Approximate values: calculated results with some random noise added.

The short answer is that the approximate HSE migration energy for two-dimensional diffusion in the (0 0 1) plane for Mg migration by the interstitial mechanism in WS2 (P63/mmc, bulk 2H, charge +2) is about 0.9 eV.
Property: acceptor ionization energy (0/−1); system: La on Zr's site next to Sr on Zr's site in monoclinic ZrO2 (P21/c) (remark: the host may rearrange around La_Zr–Sr_Zr(0); the host may rearrange around La_Zr–Sr_Zr(-1)); approximate HSE value: 0.87 eV.
The value we adopt for the approximate HSE metastable E<sub>CBM</sub> - E(−2/−3) of a P<sub>Si</sub> center in zircon (ZrSiO<sub>4</sub>) (remark: some electrons of P_Si(-3) may be the host's own) is 1.34 eV.
With the approximate HSE functional, the E<sub>b</sub> for neutral pair from neutral constituents (energy released on pairing) for C<sub>N</sub>-Zr<sub>Al</sub> in w-aluminium nitride works out to 3.87 eV.
Next is Ni<sub>i</sub> diffusion in Y<sub>2</sub>O<sub>3</sub> (yttrium sesquioxide) (Ia-3, bixbyite, doubly positive, unpaired electrons: 2), where approximate HSE puts the ΔE<sub>m</sub> for 3D migration at about 1.2 eV.
The approximate r²SCAN prediction for the dopant energy at the interface relative to that in bulk InP of a substitutional Mg impurity (Ga or In site) at the In<sub>0.5</sub>Ga<sub>0.5</sub>As/InP(001) interface (sheet concentration of 1.43×10¹⁴ atoms/cm²) is about -0.1 eV.
For P21/c Pd7Se2(100) on P63/mmc Zn(0001), we find the approximate r²SCAN+rVV10 ideal work of separation (W<sub>sep</sub>) to be about 3.0 J m⁻².
The approximate HSE number for the metastable E<sub>CBM</sub> - E(+4/+3) of C on O's site next to S on O's site in monoclinic HfO2 (P21/c) (remark: C_O–S_O(+4) may not be converged; a level of C_O–S_O may be missing) is 2.44 eV.
Based on approximate r²SCAN, the ΔE<sub>m</sub> for 3D migration for vacancy-mediated germanium diffusion on the iridium sublattice in Ir (iridium) (Fm-3m, fcc) is estimated at about 1.7 eV.
If approximate HSE is used for Pb in place of Ge or Si at the interface of Si0.5Ge0.5 on Si(111) (1.95×10¹⁴ per cm²) (remark: the alloy is an ordered stand-in), the resulting E(Si site, interior of Si) − E(main interface site) is 0.0 eV.
Based on approximate r²SCAN+rVV10, the ideal work of separation (W<sub>sep</sub>) for an orthorhombic YFeO<sub>3</sub>(110)/rhombohedral Sr<sub>3</sub>P<sub>2</sub>O<sub>8</sub>(0001) stack is estimated at about 1.3 J m⁻².
Modelling P for Si in the film (site 2, with 1 Ti, 2 Ge and 2 Si as neighbours) at a contact of amorphous Ti0.50(Si,Ge)0.50 on Si0.5Ge0.5, sample 15 with approximate HSE06 (VASP, unrelaxed, k points: 2), one finds that the segregation energy relative to the bulk is about -0.5 eV.
When LaOBr/BiTeI bilayer (remark: this method failed a lab check: barrier for holes) is treated with approximate r²SCAN+rVV10 with HSE06 band edges, the band offset VBM(BiTeI) − VBM(LaOBr) is 1.61 eV.
The approximate r²SCAN functional places the energy of the highest saddle point for an impurity jump for vacancy-mediated titanium diffusion on the tantalum sublattice in TaC (tantalum(IV) carbide) (Fm-3m, rock-salt) (remark: The lowest form has the vacancy as far from the guest as the definition allows, so they may repel, and be kept together only by the definition) at about 5.0 eV.
Entry for the GaAs–AlAsP (P content 18.75%) heterointerface grown on GaAs(110): approximate HSE06 + SOC band offset CBM(AlAs<sub>0.8125</sub>P<sub>0.1875</sub>) − CBM(GaAs) = about -0.22 eV.
Turning to vacancy-mediated tungsten diffusion on the germanium sublattice in GeO<sub>2</sub> (germanium(IV) oxide) (P4<sub>2</sub>/mnm, rutile, doubly negative), the approximate r²SCAN energy of the highest saddle point for an impurity jump amounts to 3.64 eV.
